Properties predicted by machine learning (not first-principles results)

K$_4$Th$_7$Tl$_7$Co$_7$GeSe$_{25}$ (Cm)
functional: ML-r2SCAN+rVV10
spin-orbit-corrected formation energy per atom: -1.13 eV atom⁻¹

Y$_3$Mn$_6$V$_4$Si$_6$C$_5$ (R3)
functional: ML-r2SCAN
spectral reflectance R(λ) at 633 nm: 50.8 %

InCoRuP2 (I-4m2)
functional: ML-r2SCAN
interband imaginary permittivity ε″ at 0.75 eV: 31.2

Na$_2$MgSc$_4$Si$_8$O$_{24}$ (C2/m)
functional: ML-r2SCAN shifted to the HSE06 gap + SOC
V$_d$: 59.8

V(110) on zircon-type HfSiO$_4$(100)
functional: ML-r2SCAN+rVV10
remark: this method failed a lab check
adhesion energy W$_{ad}$ (capped at twice the metal's surface energy): 1.74 J m-2

Bi$_2$SeO$_6$ (P2$_1$/c)
functional: ML-HSE06
predicted minimum vertical band gap in the presence of SOC: 4.41 eV

Sr$_3$Zn$_{10}$Ga$_2$PtRh$_2$ (R3m)
functional: ML-r2SCAN
interband imaginary permittivity ε″ at 0.5 eV: 82

P-3m1 HfS2(0001) on P63mc CdS(10-10)
functional: ML-r2SCAN+rVV10 with HSE06 band edges
conduction band step from the substrate to the film: -0.82 eV